Machine-learning estimates (not simulated directly).

Formula; Theory; Result
Fm-3m NaI(110) on F-43m InAs(110); ML-r²SCAN+rVV10 with HSE06 band edges; valence band step from InAs to NaI -1.75 eV
ZrSe₃(001) (P2₁/m)/BaSnO₃(100) (Pm3̄m) stack, fit 2; ML-r²SCAN+rVV10 with HSE06 band edges; valence band step from BaSnO₃ to ZrSe₃ 0.56 eV